{"compound": "YScTlSe", "space_group": "R3m", "method": "ML-r²SCAN+rVV10", "unscreened Drude plasma energy [eV]": 3.41}
{"compound": "Ca2 Cu2 Ir1 Rb2 Ta1", "space_group": "Pmmn, no. 59", "method": "ML-DFT-r2SCAN", "unscreened Drude plasma energy [eV]": 2.20}
{"compound": "Al1 Ir1 Ni1 Ti1", "space_group": "I4̄m2, no. 119", "method": "ML-DFT-r2SCAN", "unscreened Drude plasma energy [eV]": 2.09}
{"compound": "Ca1 Cu4 Ni16 Y3", "space_group": "P31m, no. 157", "method": "ML-DFT-r2SCAN", "unscreened Drude plasma energy [eV]": 2.92}
{"compound": "La1 Pd2 Pt3", "space_group": "P6/mmm, no. 191", "method": "ML-DFT-r2SCAN", "unscreened Drude plasma energy [eV]": 4.67}
{"compound": "LaYGaAl", "space_group": "Amm2", "method": "ML-DFT-r2SCAN", "unscreened Drude plasma energy [eV]": 2.52}
{"compound": "Fe3Co12Bi2Te2Pt5", "space_group": "Imm2", "method": "ML-DFT-r2SCAN", "unscreened Drude plasma energy [eV]": 3.43}
{"compound": "Hg3 Rh2", "space_group": "I4/mmm, no. 139", "method": "ML-DFT-r2SCAN", "unscreened Drude plasma energy [eV]": 4.96}
{"compound": "Ba2 In4 Mn1 Ni1", "space_group": "Amm2, no. 38", "method": "ML-DFT-r2SCAN", "unscreened Drude plasma energy [eV]": 3.09}
{"compound": "ScRh4IrGe2", "space_group": "P4/mmm", "method": "ML-DFT-r2SCAN", "unscreened Drude plasma energy [eV]": 2.92}
{"compound": "Co4 Cu3 Ga1 Ge4 Sr6", "space_group": "P4̄m2, no. 115", "method": "ML-DFT-r2SCAN", "unscreened Drude plasma energy [eV]": 2.08}
{"compound": "Rh1 Si4", "space_group": "P3₁21, no. 152", "method": "ML-DFT-r2SCAN", "unscreened Drude plasma energy [eV]": 2.30}